Estimates, from a fitted model

# ML-estimated volume modulus [GPa]; ML-estimated total thermal conductivity [W/(m K)]
Mo1 O8 Sb2: 101 5.6
Cr2 O12 Sn3 Sr3: 150 2.9
Er1 Pt2 Si2: 170 22
P6 Sr1: 32.6 2.8
H12 Ni2 O13 P2: 50.1 2.2
Ga1 In3 Ir1: 88 8
C2 Co1 N2: 45.8 7.1
InPd2: 145 39